# Estimates from a network trained on simulations for possibly hypothetical materials (not first-principles results)

Formula & Symmetry & Theory & ΔH_f [eV/atom] \\
\hline
MoN6Re2Ta & No. 146 & ML-DFT (PBEsol) & -0.4 \\
Ba3Ga4In2 & No. 121 & ML-DFT (r2SCAN) & -0.5 \\